Rough figures, taken from calculations and perturbed at random

Calculations on a Si atom occupying an In lattice site neighboring the In vacancy in ZB InP with approximate HSE06 (remark: Si_In–v_In can rearrange into a lower defect; v_In can rearrange into a lower defect) yield an association energy (Si_In^{+1} + V_In^{-3} → (Si_In-V_In)^{-2}, positive if bound) of 0.98 eV.
Calculations on As hopping between interstitial positions in HfZrO4 (#7) (ordered ferroelectric, q = -1) with approximate r2SCAN yield a migration energy along [0 0 1] of 0.3 eV.
Calculations on N on O's site in MgO (Fm-3m) with approximate HSE06 yield a trap level Et − Ev (+1/+3) of 0.19 eV.
With approximate HSE06, we obtain for a substitutional C atom neighboring an O interstitial defect in diamond-cubic Ge (#227) an association energy (neutral pair from neutral constituents, positive if bound) of 0.9 eV.
With approximate HSE06, we obtain for Fe on Ga's site next to Si on Ga's site in β-Ga2O3 (C2/m) a trap level Et − Ev (+1/+2) of 0.31 eV.
With approximate r2SCAN, we obtain for diffusion of Si-site Sn via Si vacancies in SiC (#216) (3C, q = -1, unpaired electrons: 1) (remark: The final single points moved r2SCAN's barrier by -0.13 eV, so it depends on the k-points, or on which electronic state a run finds; At the lowest form or the saddle a carrier is only weakly bound, and spreads over much of the supercell) a 3D migration barrier of 3.75 eV.
With approximate HSE06, we obtain for a N atom occupying an O lattice site neighboring a Si atom occupying a Hf lattice site in ferroelectric orthorhombic HfO2 (remark: some electrons of N_O–Si_Hf(-2) may be the host's own) an association energy (N_O^{-1} + Si_Hf^{-1} → (N_O-Si_Hf)^{-2}, positive if bound) of -0.44 eV.
With approximate HSE06, we obtain for interstitial C in C (Fd-3m) a trap level Et − Ev (0/+1) of 1.09 eV.
Calculations on an Al atom occupying a Ge lattice site neighboring a Si atom occupying a Ge lattice site in alpha-quartz GeO2 (#152) with approximate HSE06 yield an association energy (Al_Ge^{0} + Si_Ge^{0} → (Al_Ge-Si_Ge)^{0}, positive if bound) of -0.12 eV.
With approximate HSE06, we obtain for a Si atom occupying an Al lattice site neighboring an Y atom occupying an Al lattice site in 2H-AlN a trap level Et − Ev (0/+1) of 5.62 eV.
Calculations on a H interstitial defect neighboring a H interstitial defect in wurtzite ZnO (#186) with approximate HSE06 yield a trap level Et − Ev (0/+2) of 2.93 eV.
Calculations on a Li atom occupying a Be lattice site in α-BeO with approximate HSE06 yield a trap level Et − Ev (−1/0) of 1.38 eV.
With approximate HSE06, we obtain for an Al atom occupying a Si lattice site neighboring an As atom occupying a Si lattice site in α-quartz SiO2 an association energy (neutral pair from neutral constituents, positive if bound) of 4.89 eV.
With approximate HSE06, we obtain for a Cl atom occupying an O lattice site neighboring a F interstitial defect in monoclinic ZrO2 (remark: F_i can rearrange into a lower defect) an association energy (Cl_O^{+1} + F_i^{-1} → (Cl_O-F_i)^{0}, positive if bound) of 0.59 eV.
Calculations on an Al atom occupying an In lattice site neighboring an Al atom occupying an In lattice site in c-In2O3 with approximate HSE06 yield an association energy (Al_In^{0} + Al_In^{0} → (Al_In-Al_In)^{0}, positive if bound) of -0.16 eV.
With approximate r2SCAN, we obtain for Ni migration by the interstitial mechanism in ZnS (F-43m) (zinc-blende, charge 0) a 3D migration barrier of 0.54 eV.